ML-r2SCAN gives Ba2Ga2Al (C2/m) an ε2 at 5 eV excluding the intraband (Drude) term of 4.93.
ML-r2SCAN gives Hf6AlSn2 (P-62m) an ε2 at 5 eV excluding the intraband (Drude) term of 9.0.
ML-r2SCAN gives ScHf2CuAu2Mg3 (#38) an ε2 at 5 eV excluding the intraband (Drude) term of 7.28.
ML-r2SCAN predicts that MnRh (#123) has an ε2 at 5 eV excluding the intraband (Drude) term of 6.99.
ML-r2SCAN gives CaGaAg2Al4 (#38) an ε2 at 5 eV excluding the intraband (Drude) term of 3.78.
ML-r2SCAN gives Sr3CaMg (#12) an ε2 at 5 eV excluding the intraband (Drude) term of 1.89.
ML-r2SCAN predicts that Mg2Ni4Sn3P (#99) has an ε2 at 5 eV excluding the intraband (Drude) term of 8.17.
ML-r2SCAN gives Mg4Rh5 (#193) an ε2 at 5 eV excluding the intraband (Drude) term of 5.39.